# ML estimates for possibly hypothetical materials

Calculations on Ta6RhIr (space group Pm-3) with ML-r²SCAN yield a bulk modulus B0 of 251 GPa. With ML-r²SCAN, we obtain for Ag in dilute solid solution in Zr (space group P6_3/mmc) an E_sol relative to the pure solute element of 0.3 eV. Calculations on amorphous 81.6SnO2-16.3ZnO-2Ga2O3 (mol%) with ML-r2SCAN+rVV10 (remark: a learned potential made the glass) yield a gravimetric density of 6.4 g/cc. With ML-r2SCAN+rVV10, we obtain for GaGeS3 (space group C2/m) a me* of 0.5 m_0. Calculations on the niobium/β-Ga2O3(001) contact with ML-r2SCAN with HSE06 band edges (remark: this method failed a lab check) yield an n-type barrier height of 0.0 eV. With ML-r²SCAN, we obtain for amorphous Mn79B21 oxynitride with 76% N (remark: a learned potential made the glass) a dielectric constant κ (static) of 15. Calculations on the CdMgSe (Cd fraction 0.8125)/Hg0.5Cd0.5Se0.625Te0.375 heterojunction, (001) orientation, at the in-plane lattice constant of CdS0.4375Te0.5625 with ML-HSE06+SOC (remark: this method failed a lab check) yield a barrier height for electrons going from Cd0.8125Mg0.1875Se to Hg0.5Cd0.5Se0.625Te0.375 of -0.6 eV. Calculations on the (211) surface of CaPd3Se4 (space group Pm-3n) with ML-RPBE yield a DFT-RPBE adsorption energy E_ads of C of 3.8 eV. With ML-GW (G0W0@r2SCAN), we obtain for MgGa2Se4 (space group C2) an estimated VBM–CBM gap of 3.2 eV. With ML-r2SCAN+rVV10, we obtain for TiTeSe4 (space group P-421m) (at 300 K) a phonon thermal conductivity of the isotopically pure crystal of 1.9 W m-1 K-1. Calculations on the (10-11) surface of Ag2Pt2Ti2O9 (space group P-3c1) with ML-r²SCAN yield an E_surf of 1.1 J/m². With ML-r2SCAN+rVV10, we obtain for SrSeS2 (space group C2/c) a G of 16 GPa. With ML-r2SCAN+rVV10, we obtain for tetragonal AlInP2(100) [zincblende (110)] on a rhombohedral MgAl2Se4(0001) substrate (remark: this method failed a lab check) an ideal work of separation (W_sep) of 0.2 J/m². With ML-r2SCAN+U and HSE06, we obtain for Ca2MnTa2O8 (space group C2/c) a static relative permittivity of 17. With ML-r²SCAN, we obtain for the (151) surface of TaNiB2 (space group Cmcm) a vacuum work function of 4.6 eV. With ML-HSE06, we obtain for neutral v_O in Sr3MgTcO6 (space group R-3c) (O-rich) a defect formation enthalpy ΔHf of 5.2 eV.